Machine-learning estimates, not calculations

Calculations on the (Ca_Al–Ni_Al) defect complex in sapphire (Al2O3) with ML-HSE06 hybrid DFT yield a binding energy (positive if they attract) (Ca_Al(-1) + Ni_Al(+1) → Ca_Al–Ni_Al(0)) of 0.94 eV.

Calculations on the (Be_Ga–Cu_i) defect complex in GaN with surrogate HSE06 hybrid DFT yield a binding energy (positive if they attract) (Fermi level at the valence band's top) of 1.67 eV.

Calculations on the (Ba_Hf–Mo_Hf) defect complex in monoclinic HfO2 [#14] with estimated HSE06 hybrid DFT yield a binding energy (positive if they attract) (Fermi level at mid-gap) of 1.06 eV.

Calculations on B incorporated on the Zn sublattice neighboring a Zn self-interstitial in wurtzite ZnO [P6_3mc] with ML-HSE06 hybrid DFT yield a binding energy (positive if they attract) (B_Zn(+1) + Zn_i(+2) → B_Zn–Zn_i(+3)) of -0.15 eV.

With estimated HSE06 hybrid DFT, we obtain for the (K_La–Sr_La) defect complex in rhombohedral LaAlO3 [#167] a binding energy (positive if they attract) (Fermi level at the valence band's top) of 0.35 eV.

Calculations on Nb on Zr's site next to interstitial Na in monoclinic ZrO2 [P21/c] with ML-HSE06 hybrid DFT yield a binding energy (positive if they attract) (between neutral defects) of 1.15 eV.

With ML-estimated HSE06 hybrid DFT, we obtain for the (Zn_Ce–Cl_i) defect complex in ceria (CeO2) [#225] a binding energy (positive if they attract) (Zn_Ce(-2) + Cl_i(+1) → Zn_Ce–Cl_i(-1)) of 1.45 eV.

With ML-HSE06 hybrid DFT, we obtain for the (Cl_i–Cl_i) defect complex in GaAs a binding energy (positive if they attract) (Fermi level at the conduction band's bottom) of 0.24 eV.

Calculations on the (Cd_B–S_N) defect complex in h-BN with ML-predicted HSE06 hybrid DFT yield a binding energy (positive if they attract) (between neutral defects) of 4.94 eV.

With estimated HSE06 hybrid DFT, we obtain for the (Be_Ga–Co_i) defect complex in β-Ga2O3 [#12] a binding energy (positive if they attract) (Be_Ga(-1) + Co_i(+1) → Be_Ga–Co_i(0)) of 1.05 eV.

Calculations on the (P_C–V_C) defect complex in 4H-SiC with ML-estimated HSE06 hybrid DFT yield a binding energy (positive if they attract) (P_C(+1) + v_C(-1) → P_C–v_C(0)) of 1.39 eV.

With ML-predicted HSE06 hybrid DFT, we obtain for interstitial C next to interstitial Cu in α-quartz SiO2 [P3221] a binding energy (positive if they attract) (C_i(-2) + Cu_i(+1) → C_i–Cu_i(-1)) of 4.06 eV.

Calculations on the (Sn_Ga–Zn_In) defect complex in InGaZnO4 [#10] (an ordered alloy) with estimated HSE06 hybrid DFT yield a binding energy (positive if they attract) (between neutral defects) of 2.76 eV.

Calculations on the (Na_In–Cr_i) defect complex in bixbyite In2O3 [#206] with ML-predicted HSE06 hybrid DFT yield a binding energy (positive if they attract) (Fermi level at the conduction band's bottom) of 2.02 eV.

Calculations on the (Y_La–Be_i) defect complex in hexagonal La2O3 with ML-estimated HSE06 hybrid DFT yield a binding energy (positive if they attract) (Y_La(0) + Be_i(0) → Y_La–Be_i(0)) of 0.18 eV.

Calculations on the (F_i–Ni_i) defect complex in Si with ML-HSE06 hybrid DFT yield a binding energy (positive if they attract) (F_i(-1) + Ni_i(0) → F_i–Ni_i(-1)) of 0.36 eV.